# Neural-network predictions for real and hypothetical materials (not calculations)

[ML-r2SCAN+rVV10 with HSE06 band edges] Mg (0001) [P6_3/mmc]/Bi12SiO20 (110) [I23] contact (remark: this method failed a lab check): electron barrier = 0.7 eV
[ML-r2SCAN+rVV10 with HSE06 band edges] HfB2 (11-20) [P6/mmm]/BaSrTi2O6 (110) [I4mm] [perovskite (100)] contact (remark: this method failed a lab check): electron barrier = 0.3 eV
[ML-r2SCAN+rVV10 with HSE06 band edges] AuSn (0001) [P6_3/mmc]/SrAgP (10-10) [P6_3/mmc] contact (remark: this method failed a lab check): electron barrier = 1.0 eV
[ML-r2SCAN+rVV10 with HSE06 band edges] Ti (0001) [P6_3/mmc]/HfSiO4 (110) [I4_1/amd] contact (remark: this method failed a lab check): electron barrier = 1.9 eV
[ML-r2SCAN+rVV10 with HSE06 band edges] NbSb2 (20-1) [C2/m]/B (10-11) [R-3m] contact (remark: this method failed a lab check): electron barrier = 1.5 eV
[ML-r2SCAN+rVV10 with HSE06 band edges] NbP (001) [I4_1md]/Te4O9 (0001) [R-3] contact (remark: this method failed a lab check): electron barrier = 0.6 eV
[ML-r2SCAN+rVV10 with HSE06 band edges] NbN (10-10) [P-6m2]/Mg2NF (100) [I4_1/amd] contact, lattice match 3 (remark: this method failed a lab check): electron barrier = 2.1 eV
[ML-r2SCAN+rVV10 with HSE06 band edges] SiTe2 (0001) [P-3m1]/ZrO2 (100) [P4_2/nmc] contact, lattice match 4 (remark: this method failed a lab check): electron barrier = 3.8 eV
[ML-r2SCAN+rVV10 with HSE06 band edges] Zn (0001) [P6_3/mmc]/GeSb2Te4 (0001) [R-3m] contact, lattice match 2 (remark: this method failed a lab check): electron barrier = -0.2 eV
[ML-r2SCAN+rVV10 with HSE06 band edges] NiB (110) [Cmcm]/LaN (100) [Fm-3m] contact, lattice match 2 (remark: this method failed a lab check): electron barrier = -0.3 eV
[ML-r2SCAN+rVV10 with HSE06 band edges] TiAlN2 (001) [P4/mmm] [rock salt (100)]/LiC (101) [Immm] contact (remark: this method failed a lab check): electron barrier = 0.3 eV
[ML-r2SCAN+rVV10 with HSE06 band edges] NiSi (001) [Pnma]/Sb2Se3 (101) [Pnma] contact (remark: this method failed a lab check): electron barrier = 0.5 eV
[ML-r2SCAN+rVV10 with HSE06 band edges] Au (110) [Fm-3m]/Sr2Al2O5 (100) [Ima2] contact, lattice match 2 (remark: this method failed a lab check): electron barrier = 2.9 eV
[ML-r2SCAN+rVV10 with HSE06 band edges] Hf5Al3N (10-10) [P6_3/mcm]/Ba3Nb2O8 (01-12) [R-3m] contact, lattice match 2 (remark: this method failed a lab check): electron barrier = 1.5 eV
[ML-r2SCAN+rVV10 with HSE06 band edges] Hf3Ge (110) [P4_2/n]/BaF2 (111) [Fm-3m] contact (remark: this method failed a lab check): electron barrier = 1.7 eV
[ML-r2SCAN+rVV10 with HSE06 band edges] Mo3Ge (100) [Pm-3n]/BiInO3 (11-20) [R3c] contact (remark: this method failed a lab check): electron barrier = 1.5 eV
[ML-r2SCAN+rVV10 with HSE06 band edges] W (100) [Pm-3n]/CsCl (110) [Pm-3m] contact (remark: this method failed a lab check): electron barrier = 2.1 eV
[ML-r2SCAN+rVV10 with HSE06 band edges] Fddd TiSi2(010) on P6222 CrSi2(10-10) (remark: this method failed a lab check): electron barrier = 1.1 eV
[ML-r2SCAN+rVV10 with HSE06 band edges] Fm-3m Ag(100) on Pnma Cs2S(001) (remark: this method failed a lab check): electron barrier = 1.8 eV
[ML-r2SCAN+rVV10 with HSE06 band edges] Fm-3m NbN(100) on P63/mmc InGaO3(0001) (remark: this method failed a lab check): electron barrier = -0.3 eV
[ML-r2SCAN+rVV10 with HSE06 band edges] Mn2Au (001) [I4/mmm]/BaSiF6 (10-10) [R-3m] contact (remark: this method failed a lab check): electron barrier = 3.4 eV
[ML-r2SCAN+rVV10 with HSE06 band edges] P213 PtAl(110) on Pm-3m KZnF3(110) (remark: this method failed a lab check): electron barrier = 1.8 eV
[ML-r2SCAN+rVV10 with HSE06 band edges] Ta (110) [Im-3m]/CaP (10-10) [P-62m] contact (remark: this method failed a lab check): electron barrier = 0.1 eV
[ML-r2SCAN+rVV10 with HSE06 band edges] FeNi (001) [P4/mmm]/6H SiC (0001)B contact (remark: this method failed a lab check): electron barrier = 0.9 eV